Estimates from a network trained on simulations for possibly hypothetical materials (not calculations)

Formula; Theory; Remark; Formation energy [eV/atom]
a-Ge22As21S57 (at.%); ML-r2SCAN+D3; a learned potential made the glass; -0.17
amorphous Sr51S49 oxynitride with 22% N; ML-r²SCAN; a learned potential made the glass; -2.37
a-(TiO2)0.585(SiO2)0.39(Y2O3)0.026; ML-r²SCAN; a learned potential made the glass; -2.97
a-Al0.64Si0.32Ta0.04O0.85N0.57; ML-r²SCAN; a learned potential made the glass; -2.23
a-Sr0.59Si0.29La0.07Sc0.05O0.82N0.35; ML-r²SCAN; a learned potential made the glass; -2.49
amorphous Se57Y43 oxynitride with 30% N; ML-r²SCAN; a learned potential made the glass; -2.01
amorphous Se92Y8 oxynitride with 12% N; ML-r²SCAN; a learned potential made the glass; -1.50
a-Ge11Si5Te84 (at.%); ML-r2SCAN+D3; a learned potential made the glass; 0.09
a-Ga12Ge13Te13Se62 (at.%); ML-r2SCAN+D3; a learned potential made the glass; -0.21
amorphous Al70Si19Sr11 oxynitride with 18% N; ML-r²SCAN; a learned potential made the glass; -2.74
a-Ga17Ge22Te16S45 (at.%); ML-r2SCAN+D3; a learned potential made the glass; -0.36
amorphous Si72Y28 oxynitride with 5% N; ML-r²SCAN; a learned potential made the glass; -3.04
amorphous Sb39Ta34Mg27 oxide; ML-r²SCAN; a learned potential made the glass; -2.50
amorphous La51Si49 oxynitride with 12% N; ML-r²SCAN; a learned potential made the glass; -3.14
amorphous La49Ti27Ca24 oxynitride with 25% N; ML-r²SCAN; a learned potential made the glass; -2.74
a-Al0.46Si0.46Sr0.08O1.43N0.18; ML-r²SCAN; a learned potential made the glass; -2.81
a-Al0.52La0.28Mg0.2O0.98N0.28; ML-r²SCAN; a learned potential made the glass; -2.74
a-(MgO)0.735(SiO2)0.245(Ta2O5)0.02; ML-r²SCAN; a learned potential made the glass; -2.91
a-(SiO2)0.529(Al2O3)0.243(Y2O3)0.228; ML-r²SCAN; a learned potential made the glass; -3.27
a-(SiO2)0.576(La2O3)0.176(SrO)0.247; ML-r²SCAN; a learned potential made the glass; -3.30
amorphous Si63Al21La16 oxide; ML-r²SCAN; a learned potential made the glass; -3.09
a-(SiO2)0.802(Al2O3)0.156(La2O3)0.042; ML-r²SCAN; a learned potential made the glass; -3.02
a-Ta0.51Si0.49O1.13N0.75; ML-r²SCAN; a learned potential made the glass; -2.06
a-As24Sb48S28 (at.%); ML-r2SCAN+D3; a learned potential made the glass; -0.02